Estimates for ideal, clean interfaces

Task: estimate the surrogate r2SCAN+rVV10 result for Pnma Ir2Si(010) on Fm-3m GeTe(110) (remark: this method failed a lab check: work of separation).
Answer: work of separation (WoS) 2 J m-2

Task: estimate the surrogate r2SCAN+rVV10 result for the ZrTe(10-10)/WSi2(110) interface.
Answer: work of separation (WoS) 1.2 J m-2

Task: estimate the surrogate r2SCAN+rVV10 result for the Pd(111)/hexagonal Co(0001) interface.
Answer: work of separation (WoS) 3.8 J m-2

Task: estimate the surrogate r2SCAN+rVV10 result for Al(001) on SiC(110) (zinc blende structure) (remark: this method failed its lab check).
Answer: interfacial cleavage energy 2.6 J m-2

Task: estimate the surrogate r2SCAN+rVV10 result for the RuAl(110)/Te2SO7(010) interface (remark: this method failed a lab check: work of separation).
Answer: work of separation (WoS) 0.5 J m-2

Q: What does surrogate r2SCAN+rVV10 give for the PtSi(011)/AlP(100) interface (remark: this method failed a lab check: work of separation)?
A: The work of separation (WoS) is 2 J m-2.

Task: estimate the surrogate r2SCAN+rVV10 result for R-3m LiCoO2(10-14) on P42/nmc HfO2(001).
Answer: work of separation (WoS) 1.1 J m-2

Task: estimate the surrogate r2SCAN+rVV10 result for Fd-3m Bi2Ir2O7(100) on I41md NbP(001).
Answer: work of separation (WoS) 3.8 J m-2

Q: What does surrogate r2SCAN+rVV10 give for the MgAg(110)/BAs(110) interface (remark: this method failed a lab check: work of separation)?
A: The work of separation (WoS) is 1.6 J m-2.

Task: estimate the surrogate r2SCAN+rVV10 result for the NbAs(001)/W2B(001) interface.
Answer: work of separation (WoS) 4.9 J m-2

Q: What does surrogate r2SCAN+rVV10 give for the ZnP2(001)/ScNbO4(110) interface?
A: The work of separation (WoS) is 0.6 J m-2.

Task: estimate the surrogate r2SCAN+rVV10 result for Sr(111)/olivine-structured BeAl2O4(101) (remark: this method failed a lab check: a work of adhesion's change between two substrates).
Answer: interfacial cleavage energy 1.4 J m-2

Task: estimate the surrogate r2SCAN+rVV10 result for Fd-3m HfW2(111) on Pm-3m TmTl(111).
Answer: work of separation (WoS) 3.9 J m-2

Q: What does surrogate r2SCAN+rVV10 give for Ag(001)/fluorite-structured SrF2(110) (remark: this method failed a lab check: a work of adhesion's change between two substrates)?
A: The interfacial cleavage energy is 0.5 J m-2.

Task: estimate the surrogate r2SCAN+rVV10 result for Nb(110) on CoSi(110) (FeSi structure) (remark: this method has passed no lab check, and failed one on pairs that react).
Answer: interfacial cleavage energy 3.9 J m-2

Q: What does surrogate r2SCAN+rVV10 give for the Ti2O3(0001)/AgCoO2(0001) interface (remark: this method failed a lab check: work of separation)?
A: The work of separation (WoS) is 1.9 J m-2.

Q: What does surrogate r2SCAN+rVV10 give for the ZrRu(100)/VB2(10-12) interface?
A: The work of separation (WoS) is 4.7 J m-2.

Task: estimate the surrogate r2SCAN+rVV10 result for the InGaO3(10-10)/NaYS2(0001) interface.
Answer: work of separation (WoS) 0.7 J m-2

Q: What does surrogate r2SCAN+rVV10 give for the HgCdO2(11-1)/CdTe(110) interface?
A: The work of separation (WoS) is 0.7 J m-2.

Q: What does surrogate r2SCAN+rVV10 give for Au(001)/HfO2(001) (baddeleyite type) (remark: this method failed a lab check: a work of adhesion's change between two substrates)?
A: The interfacial cleavage energy is 0.8 J m-2.

Task: estimate the surrogate r2SCAN+rVV10 result for P-3m1 Sb2Te(0001) on F-43m ZnTe(110) (remark: this method failed a lab check: work of separation).
Answer: work of separation (WoS) 0.2 J m-2

Q: What does surrogate r2SCAN+rVV10 give for the TiSi2(010) [Fddd]/ScPd3(111) interface?
A: The work of separation (WoS) is 3.3 J m-2.

Q: What does surrogate r2SCAN+rVV10 give for the Zr2InN(0001)/NbGe2(0001) interface?
A: The work of separation (WoS) is 4.2 J m-2.

Q: What does surrogate r2SCAN+rVV10 give for C2 Ni5Ge3(100) on F-43m ScPdSb(110) (remark: this method failed a lab check: work of separation)?
A: The work of separation (WoS) is 2.6 J m-2.

Q: What does surrogate r2SCAN+rVV10 give for the Cr2AlC(0001)/MnTe(0001) interface (remark: this method failed a lab check: work of separation)?
A: The work of separation (WoS) is 2.1 J m-2.

Task: estimate the surrogate r2SCAN+rVV10 result for the CoPt(001)/ZrPtGe(100) interface.
Answer: work of separation (WoS) 4.7 J m-2

Task: estimate the surrogate r2SCAN+rVV10 result for P63/mmc WS2(0001) on Fm-3m Rb2Se(111).
Answer: work of separation (WoS) 0.3 J m-2

Q: What does surrogate r2SCAN+rVV10 give for the Ni(111)/SrGeTeO6(11-22) interface (remark: this method failed a lab check: work of separation)?
A: The work of separation (WoS) is 1.8 J m-2.

Q: What does surrogate r2SCAN+rVV10 give for the Cu6Sn5(110)/Cu3Al(001) interface?
A: The work of separation (WoS) is 2.6 J m-2.

Q: What does surrogate r2SCAN+rVV10 give for the Co2MnSi(211)/Ti3Al(0001) interface?
A: The work of separation (WoS) is 4.6 J m-2.

Q: What does surrogate r2SCAN+rVV10 give for the ErMg(111)/hexagonal C(0001) interface?
A: The work of separation (WoS) is 1.2 J m-2.

Q: What does surrogate r2SCAN+rVV10 give for the Ti5Te4(110)/CrO2(100) interface?
A: The work of separation (WoS) is 1.8 J m-2.